amorphous silicon-nitrogen (56 at.% Si and 44 at.% N, 2.402 g/cm3) was studied in ML-r2SCAN+rVV10 (remark: a learned potential made the glass), where its formation energy equals -0.67 eV/atom.

Within ML-r2SCAN+rVV10, amorphous Si₀.₆₆Al₀.₂₄B₀.₀₆P₀.₀₄Ox (remark: a learned potential made the glass) is found to have a formation energy of -2.95 eV/atom.

amorphous Si–La–B–O–N (30.6 at.% Si, 7.1 at.% La, 1.6 at.% B, 34 at.% O and 26.7 at.% N) was studied in ML-r2SCAN+rVV10 (remark: a learned potential made the glass), where its formation energy equals -2.21 eV/atom.

amorphous Ta₀.₆₈Zr₀.₃₂Ox was studied in ML-r2SCAN+rVV10 (remark: a learned potential made the glass), where its formation energy equals -3.21 eV/atom.

amorphous Si70B14Zr11Sr5 oxynitride with 62% N was studied in ML-r2SCAN+rVV10 (remark: a learned potential made the glass), where its formation energy equals -1.78 eV/atom.

Within ML-r2SCAN+rVV10, amorphous Nb–H (78 at.% Nb and 22 at.% H, 2.788 g/cm3) (remark: a learned potential made the glass) is found to have a formation energy of 0.21 eV/atom.

amorphous Si₀.₆₂Zn₀.₂₆Sr₀.₁₂Ox was studied in ML-r2SCAN+rVV10 (remark: a learned potential made the glass), where its formation energy equals -2.74 eV/atom.

Within ML-r2SCAN, Ti–W glass (54 at.% Ti and 46 at.% W) (remark: a learned potential made the glass) is found to have a formation energy of 0.20 eV/atom.

amorphous Si10In9Se81 was studied in ML-r2SCAN+rVV10 (remark: a learned potential made the glass), where its formation energy equals -0.19 eV/atom.

Within ML-r2SCAN+rVV10, amorphous Al52Te48 oxynitride with 33% N (remark: a learned potential made the glass) is found to have a formation energy of -1.67 eV/atom.

Within ML-r2SCAN+rVV10, amorphous Ta59Ge41 oxide (remark: a learned potential made the glass) is found to have a formation energy of -2.53 eV/atom.

amorphous Ag–Nb–Se (31 at.% Ag, 5 at.% Nb and 64 at.% Se) was studied in ML-r2SCAN+rVV10 (remark: a learned potential made the glass), where its formation energy equals -0.06 eV/atom.

amorphous BNH (atomic ratio B:N:H = 22:4:74, 1.739 g/cm3) was studied in ML-r2SCAN+rVV10 (remark: a learned potential made the glass), where its formation energy equals -0.41 eV/atom.

amorphous P–Se–S (6 at.% P, 54 at.% Se and 40 at.% S) was studied in ML-r2SCAN+rVV10 (remark: a learned potential made the glass), where its formation energy equals 0.08 eV/atom.

Within ML-r2SCAN, Co–Nb–Fe–Ta glass (36 at.% Co, 26 at.% Nb, 20 at.% Fe and 18 at.% Ta) (remark: a learned potential made the glass) is found to have a formation energy of 0.09 eV/atom.

Within ML-r2SCAN+rVV10, amorphous Ti–Ge–As (60 at.% Ti, 16 at.% Ge and 24 at.% As) (remark: a learned potential made the glass) is found to have a formation energy of -0.70 eV/atom.

amorphous zirconium aluminum hafnium oxynitride (Zr₀.₄₉Al₀.₃₂Hf₀.₁₉O₁.₀₇₉N₀.₅₀₈) was studied in ML-r2SCAN+rVV10 (remark: a learned potential made the glass), where its formation energy equals -2.86 eV/atom.

Within ML-r2SCAN+rVV10, amorphous Si74H19N3O4 at 2.115 g/cm³ (remark: a learned potential made the glass) is found to have a formation energy of -0.01 eV/atom.

Within ML-r2SCAN+rVV10, amorphous Ag14Ga13Se73 (remark: a learned potential made the glass) is found to have a formation energy of -0.14 eV/atom.

Within ML-r2SCAN+rVV10, amorphous Si33La31Mg25Hf11 oxynitride with 8% N (remark: a learned potential made the glass) is found to have a formation energy of -3.19 eV/atom.

amorphous Ti₀.₄₅B₀.₃₂Al₀.₂₃Ox was studied in ML-r2SCAN+rVV10 (remark: a learned potential made the glass), where its formation energy equals -3.02 eV/atom.

amorphous SiHfOx (Si:Hf = 55:45) was studied in ML-r2SCAN+rVV10 (remark: a learned potential made the glass), where its formation energy equals -3.26 eV/atom.

Mn–Cu glass (73 at.% Mn and 27 at.% Cu) was studied in ML-r2SCAN (remark: a learned potential made the glass), where its formation energy equals 0.21 eV/atom.

amorphous silicon calcium aluminum oxynitride (Si₀.₃₉Ca₀.₃₁Al₀.₃O₀.₈₀₂N₀.₄₉₂) was studied in ML-r2SCAN+rVV10 (remark: a learned potential made the glass), where its formation energy equals -2.45 eV/atom.